# Properties predicted by machine learning for materials that may not exist (not simulated directly)

monoclinic Rb4TlPb2BiO6 [P21]
functional: ML-DFT-HSE06
predicted band gap with spin-orbit coupling: 2.06 eV

monoclinic Zn7Al3 [C2/m]
functional: ML-DFT-r2SCAN
predicted band gap with spin-orbit coupling: 0.00 eV

BaSiN2 [C2/c]
functional: ML-DFT-HSE06
predicted band gap with spin-orbit coupling: 3.61 eV

monoclinic K3Mg2NpS6 [C2/m]
functional: ML-DFT-r2SCAN
predicted band gap with spin-orbit coupling: 0.80 eV

Na2CaP4O12 [I-4]
functional: ML-DFT-HSE06
predicted band gap with spin-orbit coupling: 7.82 eV

trigonal CoPdTeO6 [P-31c]
functional: ML-r²SCAN+U
predicted band gap with spin-orbit coupling: 1.89 eV

monoclinic KTlAgF6 [C2]
functional: ML-DFT-r2SCAN
predicted band gap with spin-orbit coupling: 1.07 eV

monoclinic PdPt4B [C2/c]
functional: ML-DFT-r2SCAN
predicted band gap with spin-orbit coupling: 0.00 eV

monoclinic Y6Ir2GaS3 [C2/m]
functional: ML-r²SCAN+rVV10
predicted band gap with spin-orbit coupling: 0.00 eV

triclinic Mg3CaCd8Te12 [P1]
functional: ML-HSEsol
predicted band gap with spin-orbit coupling: 1.84 eV

Zn2Ge3O8 [P63mc]
functional: ML-DFT-HSE06
predicted band gap with spin-orbit coupling: 4.08 eV

orthorhombic C3SbSe4 [Pmn21]
functional: ML-DFT-r2SCAN
predicted band gap with spin-orbit coupling: 0.05 eV

ScMnGe [P-62m]
functional: ML-DFT-r2SCAN
predicted band gap with spin-orbit coupling: 0.00 eV

tetragonal W12O35Se [P4mm]
functional: ML-DFT-HSE06
predicted band gap with spin-orbit coupling: 0.79 eV

triclinic Li2In3SbO8 [P1]
functional: ML-DFT-r2SCAN
predicted band gap with spin-orbit coupling: 2.54 eV

Ge5Al3 [P63/mcm]
functional: ML-DFT-r2SCAN
predicted band gap with spin-orbit coupling: 0.00 eV